Approximate values from a learned model for real and hypothetical materials (not simulated directly).

Ga0.25Al0.75N/Mg0.25Cd0.25Zn0.5O heterojunction on AlN(0001) by ML-HSE06+SOC (remark: this method failed a lab check) -> CBO (Mg0.25Cd0.25Zn0.5O relative to Al0.75Ga0.25N) -1.58 eV
cubic Al(111) on a hexagonal Pm(0001) substrate by ML-r2SCAN+rVV10 (remark: this method failed a lab check) -> W_sep 2.42 J/m^2